Machine-learning estimates, not calculations

Compound, Symmetry, Case, Method, Remark, Result
monoclinic hafnium(IV) oxide, "P2₁/c, monoclinic", rhenium–copper defect pair (Re_Hf–Cuᵢ), ML-predicted HSE06 hybrid DFT, shallow levels aren't counted, ε(0/1-) − Ev 4.73 eV
boron nitride, "F4̄3m, cubic", carbon–magnesium defect pair (C_N–Mg_B), ML-predicted HSE06 hybrid DFT, shallow levels aren't counted, ε(1+/0) − Ev 0.43 eV
4H-carborundum, "P6₃mc, hexagonal", platinum–tin defect pair (Pt_Si–Sn_C), ML-HSE06 hybrid DFT, shallow levels aren't counted, ε(2-/3-) − Ev 3.09 eV
monoclinic zirconium(IV) oxide, -, cadmium–gallium defect pair (Cd_Zr–Ga_Zr), estimated HSE06 hybrid DFT, shallow levels aren't counted, ε(0/1-) − Ev 0.93 eV
monoclinic gallium sesquioxide, -, potassium–nitrogen defect pair (Kᵢ–Nᵢ), ML-predicted HSE06 hybrid DFT, shallow levels aren't counted, ε(1+/0) − Ev 2.22 eV
zinc-blende GaAs, F-43m, Si on Ga's site next to interstitial Cu, ML-HSE06 hybrid DFT, shallow levels aren't counted, ε(2+/0) − Ev 0.88 eV
diamond cubic elemental silicon, -, barium–chlorine defect pair (Ba_Si–Clᵢ), ML-predicted HSE06 hybrid DFT, shallow levels aren't counted, ε(0/1-) − Ev 0.86 eV
α-quartz SiO2, P3221, As on Si's site next to interstitial Cu, estimated HSE06 hybrid DFT, shallow levels aren't counted, ε(3+/2+) − Ev 0.39 eV
alpha-aluminum(III) oxide, "R3̄c, rhombohedral", beryllium–indium defect pair (Be_Al–In_Al), ML-HSE06 hybrid DFT, shallow levels aren't counted, ε(1-/3-) − Ev 8.03 eV
HfZrO4, Pc, "vacancy of Zr next to interstitial Na, an ordered alloy", ML-HSE06 hybrid DFT, shallow levels aren't counted, ε(1+/0) − Ev 1.34 eV
alpha-gallium mononitride, -, arsenic–iron defect pair (As_Ga–Feᵢ), ML-predicted HSE06 hybrid DFT, shallow levels aren't counted, ε(3+/2+) − Ev 1.42 eV
hafnon (hafnium(IV) silicate), -, molybdenum–titanium defect pair (Mo_Hf–Ti_Hf), surrogate HSE06 hybrid DFT, shallow levels aren't counted, ε(1-/2-) − Ev 5.27 eV
2H-tungsten(IV) selenide, "P6₃/mmc, hexagonal", potassium–titanium defect pair (K_W–Ti_W), ML-HSE06 hybrid DFT, shallow levels aren't counted, ε(1+/0) − Ev 0.09 eV
beta-trisilicon tetranitride, -, magnesium–tellurium defect pair (Mg_Si–Te_N), estimated HSE06 hybrid DFT, shallow levels aren't counted, ε(3+/2+) − Ev 0.7 eV